Estimates, from a fitted model

For each compound: ML-estimated direct gap E_g^d [eV]; ML-estimated thermal conductivity λ [W/(m K)]; ML-estimated electronic dielectric constant
Tl2In2SeO3 [C2/c] = 2.1 1.4 6.2
PrSCl [Pnma] = 3.1 1.6 5.4
TaNS = 1.9 9 9.5
NiCo2(VO4)2·K2O = 2.6 2.4 3.77
Al3AgTe5 = 2.3 1.4 7.1
Fe0.7Y0.3N = 1.0 12 10.8
Eu2.55La0.45Ag2Si2O8 = 2.3 1.8 3.97
ScAlSe3 = 2.3 2.3 6.2
Co(GeAs)3 = 0.58 3.0 23.6
RbMgBr3 = 5.9 0.72 2.95
RbCdAsSe4 = 2.2 0.74 5.5
K0.9Na0.1TaO3 = 4.2 7.5 4.55
K3P0.96Sb0.04 = 1.1 1.2 5.8
K0.6Na2.4AlSe3 = 3.5 0.8 3.90
HgMo3Se6 = 0.9 3.3 12.6
germanous oxide = 3.2 6.4 6.1
Zn0.365Ga0.453S0.8Se0.2 = 3.0 3.5 5.7
Ni0.76Cr0.24WO4 = 2.8 3.4 4.97
K3Bi2Br9 = 3.0 0.33 3.97
CrBiSe3 [Pnma] = 0.79 0.9 14.3
Pr3Al5P2O17 = 7.0 2.2 3.09
OIn2 = 1.1 14 12.6
NbAg3O4 = 2.3 1.1 4.91
HoO3Pr [Pnma] = 6.0 2.1 4.21
BaSe0.6S0.4 = 3.5 3.4 4.62
CaNiCl4 = 4.0 1.9 3.10
Sr0.88Ca0.12FeO2 = 2.0 2.9 4.86
YNb3O9 = 3.9 1.8 5.3
BaSr3(ZrO3)4 = 5.3 3.3 4.17
TbAg2Mo9S21Cl17 = 1.7 1.2 5.4
TmCuAgSe3 = 1.5 0.65 8.5
Ag2ZnI4 = 2.9 0.41 4.36